Compound; Symmetry; Theory; Crystal density [g/cm³]
monoclinic Y2Fe3CuAgPd3; Pm; ML-r²SCAN; 8.30
Ag3YTe4; P-43m; ML-r2SCAN+rVV10; 6.05
orthorhombic Nb-Co-Sn-Mo compound Nb4CoSn6Mo3; Fmm2; ML-r²SCAN; 8.88
trigonal Sc2TaMn2AlSn; P3m1; ML-r²SCAN; 6.73
La3Ir7Ga2; R-3m; ML-r²SCAN; 14.3
orthorhombic U2Cr2Se4S3; Fmm2; ML-r²SCAN; 6.74
orthorhombic Au-Zn-Sn compound Au2Zn2Sn; Cmmm; ML-r²SCAN; 11.4
monoclinic calcium platinum antimonide CaPt2Sb2; P21/m; ML-r²SCAN; 9.9
orthorhombic gallium molybdenum oxide Ga2Mo3O12; Pbcn; ML-r²SCAN; 3.93
triclinic Y9Ti9Te6Ru3N8; P1; ML-r²SCAN; 6.44
orthorhombic Ac2Nb2Si2Hg5Ir; Imm2; ML-r²SCAN; 11.4
monoclinic Ca2Mn2FeWO8; Pm; ML-r2SCAN+U; 5.58